{"formula": "CaMg3Zn2Bi4", "sg": "C2/m, monoclinic", "xc": "ML-r2SCAN+rVV10", "unscreened plasma frequency [eV]": 1.45}
{"formula": "MoFe3", "sg": "P63/mmc", "xc": "ML-r²SCAN", "unscreened plasma frequency [eV]": 3.38}
{"formula": "La5Zn4Ge", "sg": "P4/mmm, tetragonal", "xc": "ML-r²SCAN", "unscreened plasma frequency [eV]": 3.20}
{"formula": "Zr4RhZn3", "sg": "P4/mmm, tetragonal", "xc": "ML-r²SCAN", "unscreened plasma frequency [eV]": 2.74}
{"formula": "La2Ga2Zn", "sg": "Cmmm, orthorhombic", "xc": "ML-r²SCAN", "unscreened plasma frequency [eV]": 3.39}
{"formula": "MgZr", "sg": "P4/mmm, tetragonal", "xc": "ML-r²SCAN", "unscreened plasma frequency [eV]": 3.88}
{"formula": "Ca3Mg7Sn4", "sg": "C2/m, monoclinic", "xc": "ML-r²SCAN", "unscreened plasma frequency [eV]": 2.36}
{"formula": "CeCoGe3", "sg": "I4/mmm, tetragonal", "xc": "ML-r²SCAN", "unscreened plasma frequency [eV]": 2.62}